Properties predicted by machine learning for materials that may not exist

When amorphous Hf–Nb–O–N (26.8 at.% Hf, 8.5 at.% Nb, 44.7 at.% O and 20.1 at.% N) is calculated with ML-r2SCAN+rVV10 (remark: a learned potential made the glass), the tensile modulus is 155 GPa.
When amorphous Nb53Se26P21 oxide is calculated with ML-r2SCAN+rVV10 (remark: a learned potential made the glass), the tensile modulus is 55 GPa.